Surrogate-model predictions

Crystal  Method  Remark  Result
tetragonal TiGa<sub>3</sub> (001) on tetragonal ZrSiS (001)  surrogate r²SCAN+rVV10  -  work of interfacial separation 1.3 J m⁻²
Au (001)/YOF (0001)  surrogate r²SCAN+rVV10  this method failed a lab check: a work of adhesion's change between two substrates  work of separation (WoS) 0.5 J m⁻²
trigonal SiTe<sub>2</sub> (0001) on cubic Sc<sub>3</sub>InN (100)  surrogate r²SCAN+rVV10  -  work of interfacial separation 2.7 J m⁻²
P4/mbm Nb3Si2(110) on Fm-3m Ag(100)  surrogate r²SCAN+rVV10  -  work of interfacial separation 2.7 J m⁻²
monoclinic Ni<sub>3</sub>Sn<sub>4</sub> (001) on rhombohedral LiPb (11-20)  surrogate r²SCAN+rVV10  -  work of interfacial separation 1.3 J m⁻²
orthorhombic SrRuO<sub>3</sub> (010) on orthorhombic SrBi<sub>2</sub>Ta<sub>2</sub>O<sub>9</sub> (100)  surrogate r²SCAN+rVV10  this method failed a lab check: work of separation  work of interfacial separation 1.8 J m⁻²
cubic LuIr<sub>2</sub> (111) on monoclinic Nb<sub>2</sub>Se (100)  surrogate r²SCAN+rVV10  -  work of interfacial separation 3.1 J m⁻²
Im-3m Fe(110) on P63/mmc PtSb(10-10)  surrogate r²SCAN+rVV10  -  work of interfacial separation 2.5 J m⁻²